Output of a DFT surrogate for possibly hypothetical materials (not simulated directly)

NiAu11Sn (C2/m) / ML-DFT-r2SCAN / absorptive part ε_2 of the interband dielectric function averaged from 800 to 2500 nm: 49